Machine-learning estimates, not calculations

crystal & system & functional & remark & (+2/+3) level relative to the valence band maximum [eV] \\
\hline
theta-aluminum(III) oxide & rhenium–hydrogen defect pair (Re$_\text{Al}$–H$_\text{i}$) & ML-HSE06 hybrid DFT & shallow levels aren't counted & 1.68 \\